Machine-learning estimates, not calculations

Q: What does ML-HSE06 give for a nearest-neighbor Cd_Hf–V_Zr pair in ordered Hf0.5Zr0.5O2 (space group No. 7) (an ordered alloy)?
A: The binding energy (positive if they attract) (Fermi level at the host's own trapped hole's level) is 1.04 eV.

Task: estimate the ML-HSE06 result for interstitial H next to interstitial vanadium (V, which isn't a vacancy) in C (space group Fd-3m).
Answer: binding energy (positive if they attract) (H_i(-1) + vanadium_i(0) → H_i–vanadium_i(-1)) 2.08 eV

Q: What does ML-HSE06 give for a nearest-neighbor Si_Ti–N_i pair in anatase TiO2 (space group No. 141)?
A: The binding energy (positive if they attract) (Si_Ti(0) + N_i(-1) → Si_Ti–N_i(-1)) is 0.41 eV.

Q: What does ML-HSE06 give for a nearest-neighbor Cu_i–F_i pair in quartz (SiO2) (space group No. 154)?
A: The binding energy (positive if they attract) (Cu_i(+1) + F_i(-1) → Cu_i–F_i(0)) is 1.45 eV.

Q: What does ML-estimated HSE06 give for a nearest-neighbor F_Se–Nb_W pair in 2H-WSe2?
A: The binding energy (positive if they attract) (F_Se(0) + Nb_W(-1) → F_Se–Nb_W(-1)) is 0.41 eV.

Task: estimate the ML-HSE06 result for a nearest-neighbor Sr_In–N_i pair in ZnGaInO4 (space group No. 10) (an ordered alloy).
Answer: binding energy (positive if they attract) (Sr_In(-1) + N_i(+1) → Sr_In–N_i(0)) 0.75 eV

Q: What does estimated HSE06 give for a nearest-neighbor Mn_B–V_B pair in h-BN (space group No. 194)?
A: The binding energy (positive if they attract) (Mn_B(-1) + v_B(-1) → Mn_B–v_B(-2)) is 1.94 eV.

Q: What does ML-predicted HSE06 give for a nearest-neighbor Sn_Zr–N_i pair in m-ZrO2?
A: The binding energy (positive if they attract) (Sn_Zr(0) + N_i(-2) → Sn_Zr–N_i(-2)) is 0.25 eV.

Task: estimate the estimated HSE06 result for a nearest-neighbor Be_Si–Cl_i pair in 4H-SiC.
Answer: binding energy (positive if they attract) (Fermi level at mid-gap) 2.57 eV

Task: estimate the estimated HSE06 result for a nearest-neighbor Si_In–Na_i pair in ZB InP.
Answer: binding energy (positive if they attract) (Fermi level at the conduction band's bottom) -0.4 eV

Q: What does ML-estimated HSE06 give for S on O's site next to W on Al's site in alpha-Al2O3 (space group R-3c)?
A: The binding energy (positive if they attract) (S_O(+2) + W_Al(+3) → S_O–W_Al(+5)) is -1.64 eV.

Q: What does ML-estimated HSE06 give for a nearest-neighbor Li_i–Ni_i pair in monoclinic Ga2O3?
A: The binding energy (positive if they attract) (Li_i(+1) + Ni_i(+1) → Li_i–Ni_i(+2)) is -0.31 eV.

Q: What does ML-predicted HSE06 give for a nearest-neighbor In_Ga–V_N pair in hexagonal GaN?
A: The binding energy (positive if they attract) (In_Ga(0) + v_N(-1) → In_Ga–v_N(-1)) is 0.75 eV.

Task: estimate the ML-estimated HSE06 result for a nearest-neighbor Ga_La–K_La pair in A-type La2O3.
Answer: binding energy (positive if they attract) (Ga_La(0) + K_La(0) → Ga_La–K_La(0)) 0.87 eV

Task: estimate the estimated HSE06 result for a nearest-neighbor Se_Si–H_i pair in diamond cubic Si (space group No. 227).
Answer: binding energy (positive if they attract) (Se_Si(0) + H_i(+1) → Se_Si–H_i(+1)) 1.77 eV

Q: What does ML-predicted HSE06 give for a nearest-neighbor Y_B–F_i pair in cubic BAs (space group No. 216)?
A: The binding energy (positive if they attract) (Y_B(0) + F_i(+1) → Y_B–F_i(+1)) is 0.77 eV.

Q: What does surrogate HSE06 give for Sn on Hf's site next to interstitial vanadium (V, which isn't a vacancy) in monoclinic HfO2 (space group P21/c)?
A: The binding energy (positive if they attract) (Sn_Hf(-1) + vanadium_i(0) → Sn_Hf–vanadium_i(-1)) is 1.02 eV.

Task: estimate the estimated HSE06 result for a nearest-neighbor Ag_Cd–Li_i pair in cubic CdTe.
Answer: binding energy (positive if they attract) (Ag_Cd(-1) + Li_i(+1) → Ag_Cd–Li_i(0)) 0.46 eV

Task: estimate the estimated HSE06 result for Ca on Si's site next to P on Si's site in ZrSiO4 (space group I41/amd).
Answer: binding energy (positive if they attract) (Ca_Si(0) + P_Si(+1) → Ca_Si–P_Si(+1)) 0.48 eV

Q: What does ML-HSE06 give for a nearest-neighbor Cl_O–Si_Cu pair in Cu2O (space group No. 224)?
A: The binding energy (positive if they attract) (Cl_O(-1) + Si_Cu(+1) → Cl_O–Si_Cu(0)) is 0.8 eV.

Q: What does estimated HSE06 give for a nearest-neighbor Ca_Ga–K_i pair in cubic GaAs?
A: The binding energy (positive if they attract) (Ca_Ga(-1) + K_i(+1) → Ca_Ga–K_i(0)) is 0.45 eV.

Q: What does ML-predicted HSE06 give for a nearest-neighbor As_N–Cd_Al pair in w-AlN?
A: The binding energy (positive if they attract) (As_N(+3) + Cd_Al(+1) → As_N–Cd_Al(+4)) is 2.61 eV.

Q: What does ML-predicted HSE06 give for a nearest-neighbor Sc_Mg–K_i pair in MgO (space group No. 225)?
A: The binding energy (positive if they attract) (between neutral defects) is 0.52 eV.

Task: estimate the surrogate HSE06 result for La on Zn's site next to Y on Zn's site in wurtzite ZnO (space group P63mc).
Answer: binding energy (positive if they attract) (La_Zn(+1) + Y_Zn(+1) → La_Zn–Y_Zn(+2)) -0.39 eV

Q: What does ML-estimated HSE06 give for a nearest-neighbor O_Ge–V_Si pair in zinc-blende Si0.5Ge0.5 (space group No. 216) (an ordered alloy)?
A: The binding energy (positive if they attract) (O_Ge(0) + v_Si(-1) → O_Ge–v_Si(-1)) is 2.55 eV.

Task: estimate the ML-HSE06 result for a nearest-neighbor La_Ge–F_i pair in rutile GeO2 (space group No. 136).
Answer: binding energy (positive if they attract) (La_Ge(+1) + F_i(0) → La_Ge–F_i(+1)) 1.38 eV

Task: estimate the ML-estimated HSE06 result for a nearest-neighbor Sn_Sc–V_O pair in cubic Sc2O3 (space group No. 206).
Answer: binding energy (positive if they attract) (Sn_Sc(-1) + v_O(+1) → Sn_Sc–v_O(0)) 1.38 eV

Task: estimate the ML-predicted HSE06 result for a nearest-neighbor Al_Ge–Ni_i pair in alpha-Ge.
Answer: binding energy (positive if they attract) (between neutral defects) 0.46 eV

Q: What does ML-HSE06 give for a nearest-neighbor Zr_Sn–V_Sn pair in tetragonal SnO?
A: The binding energy (positive if they attract) (Zr_Sn(0) + v_Sn(-2) + h⁺ → Zr_Sn–v_Sn(-1)) is 0.27 eV.

Task: estimate the estimated HSE06 result for Ca on Y's site next to Sb on Y's site in cubic Y2O3 (space group Ia-3).
Answer: binding energy (positive if they attract) (Ca_Y(-1) + Sb_Y(0) → Ca_Y–Sb_Y(-1)) 0.16 eV

Task: estimate the estimated HSE06 result for a nearest-neighbor Ti_Hf–Zr_Hf pair in hafnon (HfSiO4).
Answer: binding energy (positive if they attract) (Ti_Hf(0) + Zr_Hf(0) → Ti_Hf–Zr_Hf(0)) -0.02 eV

Task: estimate the ML-HSE06 result for a nearest-neighbor Ag_La–Cu_i pair in rhombohedral AlLaO3 (space group No. 167).
Answer: binding energy (positive if they attract) (Ag_La(-2) + Cu_i(+2) → Ag_La–Cu_i(0)) 1.64 eV